At the ML-r2SCAN meta-GGA level, the (111) surface of SrSeO4 (space group I41/amd) shows an E_vac − E_VBM of 6.34 eV. According to ML-r2SCAN meta-GGA, La₂FeScO₆(11-2) (space group #14) has an E_vac − E_VBM of 5.30 eV.